Estimated by a model fitted to DFT

Q: What does ML-predicted r2SCAN+rVV10 give for Fm-3m CaO(100) on I41/a BaWO4(001)?
A: The separation work is 0.5 J/m2.

Q: What does ML-predicted r2SCAN+rVV10 give for R32 Ni3S2(10-11) on Fm-3m SrO(100) (remark: this method failed a lab check: work of separation)?
A: The separation work is 0.8 J/m2.